Calculated results with some random noise added

{"formula": "4H-SiC", "case": "1NN complex of the Si vacancy with the P_C substitutional defect", "xc": "approximate HSE06", "remark": "P_C–v_Si(0) can rearrange into a lower defect; P_C–v_Si can rearrange into a lower defect; v_Si can rearrange into a lower defect", "binding energy (positive if they attract) (Fermi level at the valence band's top) [eV]": 1.02}